Estimated by a model fitted to DFT

At the ML-predicted r2SCAN+rVV10 level, a film of tetragonal BaNb4O6(100) on monoclinic Ni3Sn4(001) shows a W_sep of 2.11 J/m2.